Properties predicted by machine learning (not calculations).

ML-DFT (r2SCAN) predicts that Er₅Zr₃N₈ [No. 166] has a sunlight absorbed by an opaque piece of 36 %. ML-DFT (r2SCAN) predicts that Ti2MoN4 [Pmmm] has a sunlight absorbed by an opaque piece of 54 %.